Estimates from a network trained on simulations for known or invented materials (not calculations)

When Cr2MoO6 (P321) is calculated with ML-HSE06, the optical permittivity ε_opt is 6.81.